1. interface between LaZr and a-Al2O3: ML-DFT (r2SCAN) (remark: a learned potential made the glass) unrelaxed work of separation 2.88 J/m²
2. interface between crystalline Ti3HfN4 and a-HfSiO4, with 7 O/nm² at the interface: ML-DFT (r2SCAN) (remark: a learned potential made the glass) unrelaxed work of separation 3.29 J/m²
3. interface between TcTa3 and a-Al2O3: ML-DFT (r2SCAN) (remark: a learned potential made the glass) unrelaxed work of separation 2.93 J/m²
4. crystalline Ti3V on amorphous Al2O3 with 4.5 O/nm² between them: ML-DFT (r2SCAN) (remark: a learned potential made the glass) unrelaxed work of separation 3.02 J/m²
5. interface between BaPt and a-ZrO2, with 7 O/nm² at the interface: ML-DFT (r2SCAN) (remark: a learned potential made the glass) unrelaxed work of separation 2.71 J/m²
6. CuMo on amorphous ZrO2: ML-DFT (r2SCAN) (remark: a learned potential made the glass) unrelaxed work of separation 1.76 J/m²
7. interface between crystalline TaZrN2 and a-HfO2: ML-DFT (r2SCAN) (remark: a learned potential made the glass) unrelaxed work of separation 1.23 J/m²
8. interface between crystalline TaAlN2 and a-Al2O3: ML-DFT (r2SCAN) (remark: a learned potential made the glass) unrelaxed work of separation 2.26 J/m²
9. interface between largely disordered BeRh and a-ZrO2, with 7 O/nm² at the interface: ML-DFT (r2SCAN) (remark: a learned potential made the glass) unrelaxed work of separation 4.12 J/m²
10. interface between AuHf and a-ZrO2: ML-DFT (r2SCAN) (remark: a learned potential made the glass) unrelaxed work of separation 3.51 J/m²
11. interface between crystalline AlIr and a-ZrO2, with 7 O/nm² at the interface: ML-DFT (r2SCAN) (remark: a learned potential made the glass) unrelaxed work of separation 3.87 J/m²
12. interface between Zr3W and a-Al2O3: ML-DFT (r2SCAN) (remark: a learned potential made the glass) unrelaxed work of separation 3.58 J/m²
13. interface between crystalline NbTaN2 and a-HfO2, with 7 O/nm² at the interface: ML-DFT (r2SCAN) (remark: a learned potential made the glass) unrelaxed work of separation 4.37 J/m²
14. interface between Tc3Ti and a-ZrO2: ML-DFT (r2SCAN) (remark: a learned potential made the glass) unrelaxed work of separation 3.21 J/m²
15. interface between crystalline VWC2 and a-HfSiO4: ML-DFT (r2SCAN) (remark: a learned potential made the glass) unrelaxed work of separation 0.78 J/m²
16. Fe3Sn on amorphous HfO2: ML-DFT (r2SCAN) (remark: a learned potential made the glass) unrelaxed work of separation 0.47 J/m²